GaF₅OH₅Br₃ [P1̄]
functional: ML-r2SCAN+rVV10
gap to the next-higher conduction band: 0.67 eV

ScAlO₂F₂ [P4̄m2]
functional: ML-r²SCAN
gap to the next-higher conduction band: 0.07 eV